Ca₂MnSbO₆ (space group P2₁/m, no. 11) by ML-r2SCAN+U (remark: without LO-TO splitting) → top zone-centre optical mode 750 cm-1
amorphous Sc83Al17 oxynitride with 19% N by ML-r2SCAN meta-GGA (remark: a learned potential made the glass) → estimated electronic band gap taking tail states into account 3.07 eV
Na3VTe4 (space group P-43m), F on Te's site by ML-r2SCAN+rVV10 with HSE06 band edges (remark: further charges may be stable) → (1-/0) CTL above the VBM 1.51 eV
(100)-oriented Cs₂Fe₃US₆ surface (space group Fmmm, no. 69), from the bulk band edges by ML-r2SCAN meta-GGA → IP 3.66 eV
Li2CdSiO4 (space group P3121) by ML-r2SCAN meta-GGA → formation enthalpy -2.37 eV/atom
GaAl₂P₃ (space group Cc, no. 9), germanium atom occupying a gallium lattice site by ML-r2SCAN with HSE06 band edges (remark: further charges may be stable) → (0/1+) CTL above the VBM 2.17 eV
amorphous Al71Ni29 oxide by ML-r2SCAN meta-GGA (remark: a learned potential made the glass) → ε(0) 9.5
Na2B12H12 (space group P21/c), (100) surface, from the bulk band edges by ML-r2SCAN meta-GGA → IP 7.43 eV
amorphous Al0.6Ge0.4O1.7 on AlGaAs2 by ML-r2SCAN with hybrid band edges (remark: a learned potential made the glass; this method failed a lab check) → electron tunneling barrier 0.62 eV
Cs₄KI₅ (space group I4/mmm, no. 139) by ML-r2SCAN+rVV10 → m_e* 0.37 m0
HfSiSeSO8 (space group Cm) by ML-PBE0 → ε_s 7.5
(311)-oriented Pb₂AlNbO₆ surface (space group Fm-3m, no. 225) by ML-r2SCAN meta-GGA → E_surf 0.91 J/m^2
Ti₃Cr₃In₃N₃O₁₁ (space group P1, no. 1) by ML-DFT (PBEsol) → formation enthalpy -1.91 eV/atom
Dy3IrO (space group Cmcm), (130) surface by ML-r2SCAN meta-GGA → E_surf 1.04 J/m^2
MgSe (space group F-43m) by ML-r2SCAN, quasi-harmonic to first order → direction-averaged linear expansion coefficient α_L(300 K) computed with the r2SCAN functional 5.8 ppm/K
CaSiO₃ (space group R-3, no. 148), oxygen self-interstitial by ML-r2SCAN with HSE06 band edges (remark: further charges may be stable) → (0/1+) CTL above the VBM 1.17 eV